A fitted model's guesses for known or invented materials (not calculations)

[ML-r2SCAN shifted to the HSE06 gap] tetragonal EuCuPS4 (No. 142): efficiency of an ideal solar cell 0.5 μm thick by direct absorption = 20.0 %
[ML-r2SCAN shifted to the HSE06 gap] TlH2PO4 (P-1): efficiency of an ideal solar cell 0.5 μm thick by direct absorption = 0.0 %